{"compound": "triclinic KHg₂F₈", "space_group": "P1̄", "method": "ML-r2SCAN", "imaginary dielectric function ε2 (interband only) at 1 eV": 0.9}
{"compound": "monoclinic HfNbN", "space_group": "C2/m", "method": "ML-r2SCAN", "TD [K]": 457}
{"compound": "tetragonal SrCa₃Pa₃PF₂₈", "space_group": "P4/mnc", "method": "ML-r2SCAN+rVV10 shifted to the HSE06 gap", "maximum theoretical PV efficiency for a 0.5-micrometer-thick absorber (direct absorption only) [%]": 0}
{"compound": "monoclinic K₂WTe₄O₁₂", "space_group": "C2/c", "system": "300 K", "method": "ML-r2SCAN", "constant-volume heat capacity [MJ/(m³ K)]": 2.1}
{"compound": "Hf2CrMn3", "space_group": "R-3m", "method": "ML-r2SCAN", "imaginary part of the dielectric constant at a wavelength of 633 nm": 26}
{"compound": "tetragonal YRu₂NiC", "space_group": "P4/mmm", "method": "ML-r2SCAN", "minimum principal-axis bare plasma energy ħω_p,min [eV]": 3.0}
{"compound": "tetragonal Si₅SnPd₅Pt₂", "space_group": "P4/mmm", "method": "ML-r2SCAN", "vt [km s⁻¹]": 2.3}
{"compound": "Cd2(AsO4)F", "space_group": "C2/c", "method": "ML-r2SCAN shifted to the HSE06 gap", "α_dir(589 nm) [per μm]": 0}
{"compound": "Al2AgGa2", "space_group": "P4/mbm", "method": "ML-r2SCAN", "C13 [GPa]": 62}
{"compound": "Sr3Ti2O7", "space_group": "I4/mmm", "system": "Sr on Ti's site, in the growth that favours it most", "method": "ML-r2SCAN with HSE06 band edges", "remark": "further charges may be stable", "energy of formation for net charge +1 with the electron chemical potential at the VBM [eV]": 4.0}
{"compound": "tetragonal HfCrIn₅", "space_group": "P4/mmm", "method": "ML-r2SCAN", "minimum principal-axis bare plasma energy ħω_p,min [eV]": 3.9}
{"compound": "TiN(001) coating on YF₃(111)", "method": "ML-r2SCAN+rVV10", "remark": "this method failed a lab check", "work of adhesion (lesser of the work of separation and twice the metal surface energy) [J/m^2]": 0.8}
{"compound": "orthorhombic Ca₂AlGeGa₂", "space_group": "Fmmm", "method": "ML-r2SCAN", "ρλ along the worst axis [×10⁻¹⁶ Ω m²]": 56}
{"compound": "orthorhombic Ba₂Tl₃Si₂Ag₂Pd", "space_group": "Immm", "method": "ML-r2SCAN", "TD [K]": 180}
{"compound": "triclinic ZnIn₆Sb₃", "space_group": "P1", "method": "ML-r2SCAN", "interconnect figure of merit ρλ [×10⁻¹⁶ Ω m²]": 26}
{"compound": "orthorhombic ZnLaPd₄", "space_group": "Imm2", "method": "ML-r2SCAN", "C33 [GPa]": 175}